ML estimates (not calculations)

crystal & space group & functional & static dielectric constant ε_0 \\
\hline
ordered RhAs₁.₅Sb₁.₅ & R3̄ & ML-HSEsol & 24.2 \\
PdBr₂O₄ & I4̄2d & ML-DFT-r2SCAN & 7.4 \\
Ba2NiThO6 & C2/m & ML-DFT-r2SCAN & 23.3 \\
BaSrCr4Pb2O10 & Amm2 & ML-r²SCAN+U and HSE06 & 23.1 \\
CdNi₂TeO₆ & R3 & ML-DFT-r2SCAN & 11.2 \\
SrBe₂GeO₅ & Pna2₁ & ML-DFT-r2SCAN & 9.2 \\
Tl₃Sc₅O₁₂ & Pm & ML-DFT-r2SCAN & 23.8 \\
Ca₃In₂Sb₄ & Pnnm & ML-r²SCAN and r²SCAN+rVV10 & 21.5 \\
Ra2Pb(SeO3)3 & P-1 & ML-r²SCAN+U and HSE06 & 13.3 \\
BaTiN₂ & P4/nmm & ML-HSEsol & 27.7 \\
Fe₂MoWSO₁₂ & P1̄ & ML-r²SCAN+U and HSE06 & 11.1 \\
ordered Y₂Se₁.₅S₁.₅ & Pmc2₁ & ML-r²SCAN and r²SCAN+rVV10 & 18.2 \\
Sr₂ZrTa₂MoO₁₂ & P3 & ML-DFT-HSE06 & 16.3 \\
ZnMo₂F₁₂ & R3̄ & ML-r²SCAN+U+rVV10 and HSE06 & 5.93 \\
MgZnFe₄Ni₃WO₁₄ & P1̄ & ML-r²SCAN+U and HSE06 & 16.3 \\
IrCr₃O₁₀ & P1̄ & ML-r²SCAN+U and PBEsol+U & 11.7 \\